Estimates only: a machine-learned model predicted what each named method would give, and no value below is a calculation or measurement. Some random noise has been added.

Modelling Co(0001) deposited over a sheet density of 2.8e14 O atoms per cm² on monoclinic tungsten trioxide-type WO3(001) (remark: not checked against measurements) with ML-estimated r2SCAN, one finds that the work of adhesion (energy per area to part the interface into relaxed surfaces, leaving the impurity where the energy is lower) is 0.83 J/m².
At the ML-estimated HSE06 level, the stepwise interstitial binding energy for a vacancy decorated with one B on adjacent substitutional sites in germanium after capturing interstitial Cu (remark: all defects neutral) is about 3.5 eV.
The relaxed separation energy per unit area for the interface between Sn(100) and Co2Si-type Ni2Si(210) containing H at 12.9 atoms per nm² (remark: this method has passed no lab check, and failed one on pairs that react), according to ML-estimated r2SCAN+rVV10, is 0.64 J/m2.
ML-estimated r2SCAN+rVV10 relaxed film-substrate work of separation for a layer of K(110) on a substrate of rhombohedral perovskite-type LaAlO3(11-20) with N impurities at 9.9e14 cm⁻² sandwiched between them (remark: this method failed a lab check: a work of adhesion's change between two substrates): 0.4 J/m2.
The short answer is that the ML-estimated HSE06 binding energy of the added interstitial for one Pt atom in an interstitial position held at a vacancy decorated with two In on adjacent substitutional sites in germanium (remark: all defects neutral) is 3.0 eV.
If ML-estimated HSE06 is used for Sc substituting for Si adjacent to the In_Ge substitutional defect in SiGe, ordered as zinc blende (the real alloy is random), the resulting pair binding energy (neutral charge states, negative if unbound) is about 0.4 eV.
Applied to a pair of adjacent defects in GaP (F-43m) comprising Ni occupying one Ga site and O at an interstitial site (remark: all defects neutral), ML-estimated HSE06 gives the defect-defect binding energy as 0.5 eV.
[ML-estimated r2SCAN] The segregation energy (minimum dopant energy over interface sites minus its energy within the semiconductor) for a single N atom replacing Si sitting between the Au3Zn film and the Si(111) surface (remark: an idealized interface) is -1.65 eV.
The separation energy per unit area (after relaxation, impurity kept on the side that minimizes the energy) for Ga(010) bonded to corundum-type Al2O3(01-12) with 1.71 ML of O in between (remark: not checked against measurements), according to ML-estimated r2SCAN, is about 1.76 J/m².
Note on the nearest-neighbour configuration of the Hf interstitial and the Br_Si substitutional defect in Si (remark: all defects neutral): defect-defect binding energy with ML-estimated HSE06 is 2.3 eV.
In this work, the defect-defect binding energy for Zn at a site normally held by Ge next to Ru occupying one Ge site in SiGe, ordered as zinc blende (the real alloy is random) (remark: all defects neutral) at the ML-estimated HSE06 level is 0.7 eV.
What does ML-estimated HSE06 give for the pairwise binding energy of a defect pair in α-Al2O3 with a single Mo interstitial next to Na occupying one Al site (remark: all defects neutral)? about 7.6 eV.
Checked the ML-estimated r2SCAN best-site segregation energy (interface minus semiconductor interior) for S substituting for Si placed at the WGe2-on-Si(111) interface (remark: an idealized interface) and got about -2.7 eV.
Density functional theory with ML-estimated HSE06 puts the pair dissociation energy (energy needed to split the neutral pair into isolated neutral defects) for GeO2 (P3121) with one Pd atom in an interstitial position sitting right next to Y occupying one Ge site at 5.07 eV.
